Predictions of a model fitted to DFT for real and hypothetical materials (not calculations).

We ran ML-r2SCAN with HSE06's shift on amorphous Al-Si-Zr-O-N (cation ratio Al:Si:Zr = 59:27:14, N/(N+O) = 0.52) (remark: a learned potential made the glass; this method failed a lab check) and found that its estimated Tauc band gap is 3.88 eV.

When amorphous TiMgOx (Ti:Mg = 57:43) is calculated with ML-r2SCAN with HSE06's shift (remark: a learned potential made the glass; this method failed a lab check), the estimated Tauc band gap is 4.26 eV.

When amorphous In–Ge–Sb–Se (5 at.% In, 23 at.% Ge, 12 at.% Sb and 60 at.% Se) is calculated with ML-r2SCAN with HSE06's shift (remark: a learned potential made the glass; this method failed a lab check), the estimated Tauc band gap is 1.42 eV.

When amorphous La96Si4 oxide is calculated with ML-r2SCAN with HSE06's shift (remark: a learned potential made the glass; this method failed a lab check), the estimated Tauc band gap is 4.91 eV.

We ran ML-r2SCAN with HSE06's shift on amorphous In–Ge–Se (8 at.% In, 24 at.% Ge and 68 at.% Se) (remark: a learned potential made the glass; this method failed a lab check) and found that its estimated Tauc band gap is 1.62 eV.

We ran ML-r2SCAN with HSE06's shift on amorphous AlLaSiOx (Al:La:Si = 49:44:7) (remark: a learned potential made the glass; this method failed a lab check) and found that its estimated Tauc band gap is 5.84 eV.

When amorphous boron lanthanum oxide (La/(B+La) = 0.44) is calculated with ML-r2SCAN with HSE06's shift (remark: a learned potential made the glass; this method failed a lab check), the estimated Tauc band gap is 6.24 eV.

We ran ML-r2SCAN with HSE06's shift on amorphous HfTiSiYOx (Hf:Ti:Si:Y = 51:20:15:14) (remark: a learned potential made the glass; this method failed a lab check) and found that its estimated Tauc band gap is 4.42 eV.